A fitted model's guesses for possibly hypothetical materials (not calculations):

Sr17AlSn3P15 (Pnma) by ML-r2SCAN+SOC -> r2SCAN gap with the coupling 0.93 eV
Se18H16O4Sn2 (P-1) by ML-r2SCAN+SOC -> r2SCAN gap with the coupling 1.29 eV